compound, functional, valence offset (film less substrate) [eV]
tetragonal CuAlS2(110)/rhombohedral InBO3(10-14), ML-r²SCAN+rVV10 with HSE06 band edges, 2.7
monoclinic MnPS3(001)/cubic Li2Te(111), ML-r²SCAN+rVV10 with HSE06 band edges, -2.2
"cubic BaSe(100)/orthorhombic ScAlN2(010) [wurtzite (10-10)], coincidence cell 2", ML-r²SCAN+rVV10 with HSE06 band edges, -0.3
tetragonal RbN3(100)/cubic ZnSe(110), ML-r²SCAN+rVV10 with HSE06 band edges, -1.5
orthorhombic PtF4(110)/cubic InAs(110), ML-r²SCAN+rVV10 with HSE06 band edges, -1.6
"cubic CdS(110)/kesterite Cu2ZnSnS4(100), coincidence cell 2", ML-r²SCAN+rVV10 with HSE06 band edges, -0.9
orthorhombic LaYO3(110)/monoclinic MgWO4(010), ML-r²SCAN+rVV10 with HSE06 band edges, 1.3
Fm-3m PbS(100) on P4/nmm BiOBr(001), ML-r²SCAN+rVV10 with HSE06 band edges, 3.3